Estimates from a network trained on simulations (not calculations)

ML-r²SCAN run on Ba2(PO4)I (space group P2_1/c, #14) finished: shear modulus G = 17.8 GPa
ML-r²SCAN run on SrPd2 (space group P6/mmm, #191) finished: shear modulus G = 28.2 GPa
ML-r²SCAN run on BaPt2InSb (space group Cm, #8) finished: shear modulus G = 25.2 GPa
ML-r²SCAN run on Hf4CuGe (space group I422) finished: shear modulus G = 50 GPa